Surrogate-model predictions

1. R-3m CuInO2(11-20) on Pm-3m SrTiO3(110): ML-estimated r2SCAN+rVV10 interface separation energy 1.06 J m⁻²
2. CoGa(111) on top of Al(100): ML-estimated r2SCAN+rVV10 interface separation energy 4.07 J m⁻²
3. Ir(111)/HfC(110) interface: ML-estimated r2SCAN+rVV10 (remark: this method has passed no lab check, and failed one on pairs that react) work of interfacial separation per unit area 4.98 J m⁻²
4. BaAg$_5$(10-10) on top of Mo$_2$B(101): ML-estimated r2SCAN+rVV10 interface separation energy 2.57 J m⁻²
5. TiO(20-1) on top of LaOBr(001): ML-estimated r2SCAN+rVV10 (remark: this method failed a lab check: work of separation) interface separation energy 0.63 J m⁻²
6. Th(111) on top of ThSiO$_4$(100): ML-estimated r2SCAN+rVV10 (remark: this method failed a lab check: work of separation) interface separation energy 1.49 J m⁻²
7. Fm-3m Al(110) on I41/amd MoB(001): ML-estimated r2SCAN+rVV10 interface separation energy 2.89 J m⁻²
8. CuZn(110) on YTaO4(010) (M′-fergusonite structure): ML-estimated r2SCAN+rVV10 (remark: this method failed a lab check: a work of adhesion's change between two substrates) work of interfacial separation per unit area 0.53 J m⁻²
9. Hf$_3$Si$_2$(110) on top of Zr$_2$InN(10-10): ML-estimated r2SCAN+rVV10 interface separation energy 2.21 J m⁻²
10. Ca$_4$As$_2$O(101) on top of SrF$_2$(110): ML-estimated r2SCAN+rVV10 interface separation energy 0.73 J m⁻²
11. Nb$_5$Te$_4$(110) on top of VTc(111): ML-estimated r2SCAN+rVV10 interface separation energy 2.3 J m⁻²
12. Ta$_3$N$_5$(110) on top of YTaO$_4$(001): ML-estimated r2SCAN+rVV10 interface separation energy 1.48 J m⁻²
13. P-3m1 Co2AlSi2(11-20) on Fm-3m Au(110): ML-estimated r2SCAN+rVV10 interface separation energy 2.61 J m⁻²
14. ZrSiSe(001) on top of YSe(100): ML-estimated r2SCAN+rVV10 interface separation energy 0.96 J m⁻²
15. Li(110) on top of BaSiF$_6$(11-20): ML-estimated r2SCAN+rVV10 (remark: this method failed a lab check: work of separation) interface separation energy 0.76 J m⁻²
16. P42/mnm IrO2(101) on Pnma PtGe(011): ML-estimated r2SCAN+rVV10 interface separation energy 1.65 J m⁻²